Machine-learning estimates, not calculations

{"compound": "3C-carborundum", "system": "(Co_i + H_i) complex", "method": "estimated hybrid DFT (HSE06)", "binding energy (positive if they attract) (Co_i(+1) + H_i(+1) + e⁻ → Co_i–H_i(+1)) [eV]": 1.03}
{"compound": "monoclinic hafnium dioxide", "space_group": "P21/c", "system": "(Si_O + V_Hf) complex", "method": "ML-predicted hybrid DFT (HSE06)", "binding energy (positive if they attract) (between neutral defects) [eV]": 9.44}